Values estimated by a neural network for real and hypothetical materials (not first-principles results)

When LuCo$_{3}$Cr$_{4}$O$_{12}$ in No. 204 is calculated with ML-DD-r2SCANH with spin-orbit coupling, the predicted E$_{g}$ is 2.25 eV.
When N at the P position ($\mathrm{N_{P}}$) in MgCuP in No. 62 is calculated with ML-HSE06 (remark: further charges may be stable), the charge-state transition level (0/-) referenced to the VBM is 0.54 eV.
We ran ML-r2SCAN+rVV10 with HSE06 band edges on Pnma Co2Si(101) on I-42d MgSiAs2(110) (remark: this method failed a lab check) and found that its n-SBH is 0.70 eV.
When the (10-10) surface of Zr10Ir3Bi3O2 in P-62m is calculated with ML-r2SCAN, the surface formation energy is 1.17 J/m2.
When GeHBr in R3m is calculated with ML-optB86b-vdW, the predicted E$_{g}$ is 1.87 eV.
When Y$_{3}$Si$_{5}$ deposited on 4H-SiC (000-1) is calculated with ML-r2SCAN, the interface energy is 1.61 J/m2.
When a (011)-oriented NaGaI$_{4}$ surface in No. 62 (from the bulk band edges) is calculated with ML-r2SCAN+rVV10, the ionization potential (IP) is 6.50 eV.
We ran an ML model of a dielectric-dependent hybrid + spin-orbit coupling on β-Al$_{0.5}$In$_{0.25}$Ga$_{1.25}$O$_{3}$/β-AlIn$_{0.5}$Ga$_{0.5}$O$_{3}$, strained to β-Ga$_{2}$O$_{3}$ (001) (remark: this method failed a lab check) and found that its conduction band offset (β-AlIn$_{0.5}$Ga$_{0.5}$O$_{3}$ relative to β-Al$_{0.5}$In$_{0.25}$Ga$_{1.25}$O$_{3}$) is -0.06 eV.
When Sr(N$_{3}$)$_{2}$ in No. 11 is calculated with ML-r2SCAN, the isotopically pure average lattice thermal conductivity at room temperature (r2SCAN, BTE) is 1.50 W m-1 K-1.
We ran ML-r2SCAN on Rb$_{4}$La$_{2}$Si$_{8}$SeO$_{20}$ in No. 176 (remark: without LO-TO splitting) and found that its highest-frequency Γ mode without LO–TO splitting is 1159 1/cm.
When glassy Ta$_{0.69}$Hf$_{0.24}$Zr$_{0.07}$O$_{2.34}$ is calculated with ML-r2SCAN+rVV10 (remark: a learned potential made the glass), the Young's modulus is 104 GPa.
When a (010)-oriented SrPtSn$_{2}$ surface in No. 11 is calculated with ML-r2SCAN, the workfunction is 3.76 eV.
When the trigonal Te (10-10)/cubic ZnTe (100) heterojunction is calculated with ML-r2SCAN+rVV10 with HSE06 band edges, the valence band offset (Te relative to ZnTe) is 0.06 eV.
When glassy Se$_{0.52}$Te$_{0.29}$Ge$_{0.13}$Sb$_{0.06}$ is calculated with ML-r2SCAN+rVV10 (remark: a learned potential made the glass), the formation energy E$_{f}$ is -0.05 eV atom⁻¹.
We ran ML-r2SCAN+rVV10 on Ca$_{2}$MgHgSe$_{4}$ in No. 123 (remark: without LO-TO splitting) and found that its highest-frequency Γ mode without LO–TO splitting is 247 1/cm.
When Ca3Al2O6 in P21 is calculated with ML-r2SCAN+rVV10, the bulk modulus B$_{0}$ is 93 GPa.
We ran ML-DD-RSH-CAM on N at the O position ($\mathrm{N_{O}}$) in Ba$_{3}$ZnPtO$_{6}$ in No. 167 (remark: further charges may be stable) and found that its charge-state transition level (0/-) referenced to the VBM is 2.81 eV.
We ran ML-r2SCAN on the (100) surface of BaAgAuSnSe4 in C2 and found that its ionization potential (IP) is 5.37 eV.
When Ta$_{4}$V$_{2}$Ge$_{5}$ in No. 72 is calculated with ML-r2SCAN, the resistivity ρ at 300 K is 115 μΩ·cm.
When glassy gallium aluminum hafnium oxynitride (Ga$_{0.65}$Al$_{0.23}$Hf$_{0.12}$O$_{0.78}$N$_{0.52}$) is calculated with ML-r2SCAN with HSE06's shift (remark: a learned potential made the glass; this method failed a lab check), the predicted Tauc gap is 3.30 eV.
We ran ML-r2SCAN on the amorphous HfO$_{2}$–crystalline Ti$_{3}$ScN$_{4}$ interface, with 7 O/nm² at the interface (remark: a learned potential made the glass) and found that its work of separation with slabs frozen at the interface geometry is 4.62 J/m2.
When Tc$_{13}$Si$_{2}$ in No. 2 is calculated with ML-r2SCAN, the bulk modulus B$_{0}$ is 298 GPa.
When YZrS$_{2}$ in No. 153 is calculated with ML-r2SCAN, the predicted E$_{g}$ is 0.00 eV.
We ran ML-r2SCAN+rVV10 on CsDyMgSe$_{3}$ in No. 63 and found that its electron effective mass m* is 0.66 m₀.